Estimated by a model fitted to DFT

monoclinic ZrO2, substitutional Be on the Zr site directly beside S at a site normally held by O / surrogate HSE06 (remark: shallow levels aren't counted) / E(+6/+4) − E_VBM 0.73 eV
hafnon, HfSiO4, nearest-neighbor pair of substitutional P on the Si sublattice and F in place of one O atom / ML-estimated HSE06 (remark: shallow levels aren't counted) / thermodynamic charge transition level (0/-2) from the valence band 6.06 eV
bulk 2H-MoS2, P on Mo's site next to interstitial Mn / ML-predicted HSE06 (remark: shallow levels aren't counted) / location of ε(+1/0) above the valence band edge 1.27 eV
α-quartz SiO2 (P3_221), Si monovacancy neighboring vanadium at an interstitial site / ML-predicted HSE (remark: shallow levels aren't counted) / charge-state transition level (0/-) referenced to the VBM 4.02 eV